Ag5In6Zn14Y9Sr4 (P1) / ML-r2SCAN+rVV10 / bulk modulus B0: 63 GPa
CaBr2(110) [Pnnm]/Nd2O2Se(0001) [P-3m1] / ML-r2SCAN+rVV10 (remark: this method failed a lab check) / work of separation: 0.40 J m⁻²
Ga7InN8 (Cm), substitutional magnesium on the gallium site (Mg_{Ga}) / ML-r2SCAN with HSE06 band edges (remark: further charges may be stable) / acceptor ionization energy (0/1-): 0.24 eV
selenium(VI) oxide(114) surface (I-42d) / ML-r²SCAN / surface energy σ: 0.12 J m⁻²
In7GaP8 (F-43m), neutral Ga vacancy, Ga-rich / ML-r2SCAN+rVV10 / defect formation enthalpy ΔHf: 4.69 eV
a-Nb2O5–SnO2–In2O3 (44.7 mol% Nb2O5, 37.4 mol% SnO2, 17.9 mol% In2O3) / ML-r²SCAN (remark: a learned potential made the glass) / DC dielectric constant: 18.7
film of Zn(0001) on Ni2Si(101) / ML-r2SCAN+rVV10 (remark: this method failed a lab check) / work of separation: 2.37 J m⁻²
Zn4CdTe5 (I-4m2) / ML-r2SCAN+rVV10 / shear modulus G: 21.9 GPa
Ti2InN(0001) [P6_3/mmc]/Ba4As2O(001) [I4/mmm] / ML-r2SCAN+rVV10 (remark: this method failed a lab check) / work of separation: 1.38 J m⁻²
Co4Ga6AlSc2(113) surface (Cmcm) / an ML model of the study of adsorption in HSE06+D4 (starting from r2SCAN's structures) / E_ads(S) from HSE06+D4: -2.52 eV
a-HfO2–Al2O3–Ta2O5 (77.3 mol% HfO2, 16 mol% Al2O3, 6.7 mol% Ta2O5) / ML-r2SCAN+rVV10 (remark: a learned potential made the glass) / formation energy per atom (E_form): -3.53 eV atom⁻¹
La9Sr2Sb (R-3m) / ML-r²SCAN / predicted E_gap: 0.00 eV
Au4Sr3Si2 (C2/m) / ML-r²SCAN / plasma energy ħω_p: 3.40 eV
amorphous Ge43Si16Se27S14 / ML-HSE (remark: a learned potential made the glass) / predicted band gap Eg excluding band-tail states: 1.79 eV
RbTiSbO4 (P21/m) / ML-HSE / predicted E_gap: 4.28 eV
YSi3B(110) surface (Pm-3m) / ML-GGA-PBEsol / surface energy σ: 0.90 J m⁻²
La2Sc2Sn2O (P21/m) / ML-r²SCAN / bulk modulus B0: 69 GPa
Mo4BaN6 (Pmm2) / ML-r²SCAN / plasma energy ħω_p: 1.93 eV
TiN(100) [Fm-3m]/Ag3AsS4(010) [Pmn2_1] / ML-r2SCAN+rVV10 (remark: this method failed a lab check) / work of separation: 1.07 J m⁻²
PdAg39InZn7 (Amm2) / ML-r2SCAN+rVV10 / predicted E_gap: 0.00 eV
junction between GaAs1−xSbx (x = 0.3125) and InxGa1−xP (x = 0.9375) on In0.4375Ga0.5625As(110) / ML-HSE06 + spin-orbit coupling (remark: this method failed a lab check) / valence-band edge of GaAs0.6875Sb0.3125 above that of In0.9375Ga0.0625P: 0.74 eV
La2CaTe4(100) surface (I-42d) / ML-r2SCAN+rVV10 / surface energy σ: 0.65 J m⁻²
Bi2Al9Sb9(11-20) surface (R3m) / ML-r²SCAN / VBM depth below vacuum: 4.88 eV
AuPt3Sb8 (R-3) / ML-r²SCAN / ρ(300 K): 29.0 uOhm cm